Estimates, from a fitted model

# ML-estimated volume per atom [Å³]; ML-estimated melting temperature [K]; ML-estimated characteristic Debye temperature [K]; ML-estimated bulk modulus [gigapascals]; ML-estimated formation enthalpy [eV/atom]
C6KMnN6Nd is 18.23 764 256 31.2 -0.27
Ti6H3N3ClS4 is 13.41 1448 422 63 -1.39
Pt0.96Au0.04 (Im-3m, No. 229) is 15.16 1932 234 283 0.03
Cr3ErCa4O10 is 12.09 2148 511 149 -3.01
ZnBiCsTe3 is 37.0 962 130 17.1 -0.60
Cr2Rb3Na6P3F30 is 14.45 781 302 27.6 -3.02
TbPSe2O8 is 13.66 1102 348 58 -2.11
Tl4Hg3Sb2In8S20 is 24.7 953 183 33.1 -0.52
Pd2In2Sr is 22.8 1251 199 72 -0.67
NaMg3P3O11 is 11.13 1429 641 92 -2.88
Nb3Fe2SrNaO12 is 12.27 1565 493 148 -2.62
Ir0.03Rh2.97Sc is 14.81 1923 379 194 -0.57
PtSe2O4 is 15.31 772 216 30.4 -0.73
Ba3SI3Cl is 37.7 1235 161 25.4 -2.34
In3La5 is 33.0 1379 170 44.0 -0.52
Ti4Sm2O11 is 11.98 1972 525 157 -3.51